ML estimates

When a dilute Mg impurity in Sn in I41/amd, #141 is calculated with ML-r2SCAN meta-GGA, the heat of solution from its element is 0.01 eV.